Properties predicted by machine learning for materials that may not exist (not first-principles results).

We ran ML-r²SCAN on an isolated Hf solute atom in palladium (No. 194) and found that its impurity solution energy relative to its pure element is -3.67 eV.
We ran ML-r²SCAN on a dilute Mn solute in Fe (Fm-3m) and found that its impurity solution energy relative to its pure element is 0.29 eV.